Estimates, from a fitted model

# ML-estimated thermal conductivity k [W/(m K)]
CsZnF3 [Pm-3m]: 2.85
Pd2Gd2O5: 3.59
Ca5P6Pd2 [Pbam]: 4.66
LaSbP2O: 2.39
YbCa4SiN5: 3.40
SnInTe3 [R-3]: 0.57
Ba0.7La0.001F2.3: 1.41
Pd20Mn3Sr6 [Fm-3m]: 31.4